amorphous SiO₂–Zr₃Ca interface / ML-r2SCAN (remark: a learned potential made the glass) / rigid work of separation: 2.64 J m⁻²
amorphous Al₂O₃–Ti₃Cd interface, with 7 O/nm² at the interface / ML-r2SCAN (remark: a learned potential made the glass) / rigid work of separation: 2.36 J m⁻²
amorphous Al₂O₃–crystalline W₃MoC₄ interface, with 2 O/nm² at the interface / ML-r2SCAN (remark: a learned potential made the glass) / rigid work of separation: 1.96 J m⁻²
amorphous Al₂O₃–Zr₃Ni interface, with 7 O/nm² at the interface / ML-r2SCAN (remark: a learned potential made the glass) / rigid work of separation: 2.75 J m⁻²
amorphous HfO₂–Lu₃Ga interface, with 4.5 O/nm² at the interface / ML-r2SCAN (remark: a learned potential made the glass) / rigid work of separation: 4.20 J m⁻²
Zr3W on amorphous ZrO2 with 2 O/nm² between them / ML-r2SCAN (remark: a learned potential made the glass) / rigid work of separation: 4.03 J m⁻²
amorphous HfO₂–crystalline TiVN₂ interface / ML-r2SCAN (remark: a learned potential made the glass) / rigid work of separation: 1.68 J m⁻²
amorphous SiO₂–Be₃Ca interface / ML-r2SCAN (remark: a learned potential made the glass) / rigid work of separation: 2.41 J m⁻²
amorphous SiO₂–Bi₃Sn interface / ML-r2SCAN (remark: a learned potential made the glass) / rigid work of separation: 0.04 J m⁻²
amorphous HfO₂–Ru₃Os interface, with 2 O/nm² at the interface / ML-r2SCAN (remark: a learned potential made the glass) / rigid work of separation: 2.08 J m⁻²
amorphous SiO₂–Mg₃Zn interface / ML-r2SCAN (remark: a learned potential made the glass) / rigid work of separation: 1.06 J m⁻²
amorphous HfO₂–Tc₃Ru interface / ML-r2SCAN (remark: a learned potential made the glass) / rigid work of separation: 2.47 J m⁻²